Surrogate-model predictions

[estimated r2SCAN+rVV10] rhombohedral TlBiS₂(101̄4) covered by hexagonal SrCuAs(101̄0): work of separation = 1.09 J/m²
[estimated r2SCAN+rVV10] CrB-type NiB(010) covered by cubic HfC(100): work of separation = 2.53 J/m²
[estimated r2SCAN+rVV10] fergusonite PrNbO₄(221̄) covered by monoclinic LuTaO₄(010): work of separation = 1.49 J/m²
[estimated r2SCAN+rVV10] tetragonal Fe₂B(211) covered by tetragonal CoPt(001): work of separation = 4.46 J/m²
[estimated r2SCAN+rVV10] tetragonal SrGa₄(112) covered by cubic Ir(100): work of separation = 4.06 J/m²
[estimated r2SCAN+rVV10] cubic SrPd₂(111) covered by cubic Fe(100): work of separation = 1.78 J/m²
[estimated r2SCAN+rVV10] Ag(001) on a N-terminated Ta₂N(0001) substrate (remark: this method has passed no lab check, and failed one on pairs that react): work of separation = 1.38 J/m²
[estimated r2SCAN+rVV10] Fe(110) on an OsO₂(101) substrate (remark: this method has passed no lab check, and failed one on pairs that react): work of separation = 3.88 J/m²
[estimated r2SCAN+rVV10] trigonal HfSe₂(0001) covered by orthorhombic InSbS₃(001): work of separation = 0.18 J/m²
[estimated r2SCAN+rVV10] CsCl-type TlCl(110) covered by rhombohedral NaYS₂(101̄4): work of separation = 0.6 J/m²
[estimated r2SCAN+rVV10] P-31c Ti6O(10-10) on I4/mcm Co2B(101): work of separation = 4.89 J/m²
[estimated r2SCAN+rVV10] I-43d Sc4C3(110) on Fm-3m LiI(110): work of separation = 1.28 J/m²